| Formula | Symmetry | System | Theory | Remark | Result |
|---|---|---|---|---|---|
| cubic AlAs(110) on t-HfO₂(101) | - | - | ML-r2SCAN+rVV10 with HSE06 band edges | - | valence offset (film less substrate) 3.53 eV |
| trigonal CdZn₇O₈ | P3m1 | zinc self-interstitial (Znᵢ) | ML-r2SCAN with HSE06 band edges | further charges may be stable | transition level above valence band (+1/0) 2.08 eV |
| P4/mmm ThAlN2(001) [rock salt (100)] on Cmc21 Si2N2O(010), fit 2 | - | - | ML-r2SCAN+rVV10 with HSE06 band edges | this method failed a lab check | electron barrier 3.29 eV |
| rhombohedral Bi(01-12)/palmierite-type Sr₃V₂O₈(0001) Schottky contact | - | - | ML-r2SCAN+rVV10 with HSE06 band edges | this method failed a lab check | electron barrier 2.94 eV |
| Mn in Co at 600 K | - | - | ML-r2SCAN | - | free energy of segregation to grain boundaries -0.25 eV |
| Tc₃Ta–a-HfO₂ interface | - | - | ML-r2SCAN | a learned potential made the glass | unrelaxed work of separation 2.79 J/m² |
| LiZr3O4 | Pnnm | (011) surface | ML-r2SCAN | - | work function 2.99 eV |
| orthorhombic Li₄SnS₄ (lithium orthothiostannate) | Pnma | - | ML-r2SCAN | - | electronic permittivity by r2SCAN 4.18 |
| monoclinic C₇H₆N₄Ag | C2/c | - | ML-r2SCAN+rVV10 | without LO-TO splitting | top optical phonon 3272 cm-1 |
| monoclinic CaNiAsPO₇ | P2 | absolute temperature 300 K | ML-r2SCAN+U | - | isotopically pure lattice thermal conductivity 4.5 W/(m K) |
| tetragonal CoSn₂(101)/cubic OsSi(100) Schottky contact | - | - | ML-r2SCAN+rVV10 with HSE06 band edges | this method failed a lab check | electron barrier 0.70 eV |
| rhombohedral PdCoO₂(0001)/rhombohedral Bi₂Se₃(0001) Schottky contact | - | - | ML-r2SCAN+rVV10 with HSE06 band edges | this method failed a lab check | electron barrier -0.69 eV |
| triclinic C₁₂H₁₃N₃O₂S | P-1 | - | ML-HSE06 | - | estimated band gap 3.62 eV |
| monoclinic CuAl(001) grown on cubic LaP(100) | - | - | ML-r2SCAN+rVV10 | this method failed a lab check | work of separation 1.76 J/m² |
| rhombohedral CaY₂Al₉ | R-3m | - | ML-r2SCAN | - | energy of formation -0.37 eV/atom |
| two-layer CrGeTe₃ | - | - | ML-r2SCAN+rVV10 | this method failed a lab check | work of separation 0.286 J/m² |